Ni3Si on Cd2SeTe(110) by ML-r2SCAN => γ_int 1.4 J/m2
CoGa3 on β-Ga2O3(-201) by ML-r2SCAN => γ_int 1.0 J/m2
Cu2As in contact with AlGaN2(0001) by ML-r2SCAN => γ_int 1.2 J/m2
Ni in contact with 6H-SiC(0001) by ML-r2SCAN => γ_int 1.0 J/m2